Output of a DFT surrogate for possibly hypothetical materials (not simulated directly)

With ML-r²SCAN, we obtain for a neutral C vacancy in C₅Cr₆ (No. 151) (C-rich limit) a ΔE_f of 0.63 eV.